Calculated results with some random noise added

formula, space group, case, functional, remark, result
4H-SiC, No. 186, F substituting for C next to vanadium substituting for Si, approximate hybrid DFT (HSE06), F_C–vanadium_Si(+4) may not be converged, (4+/3+) charge transition level above the VBM 0.2 eV
ferroelectric orthorhombic HfO2, -, Sc–Sr defect pair (Sc_Hf–Sr_Hf), approximate hybrid DFT (HSE06), -, E_bind for (Sc_Hf–Sr_Hf)^3- from Sc_Hf^- + Sr_Hf^2- (positive = bound) -0.58 eV